# Machine-learning estimates for materials that may not exist

Ba5Nb2O9(O2) (C2/c), (11-1) surface, from the bulk band edges | ML-r2SCAN | IP 3.48 eV
Cd2AuAlS4 (I-42m), (102) slab, from the bulk band edges | ML-r2SCAN+rVV10 | IP 5.98 eV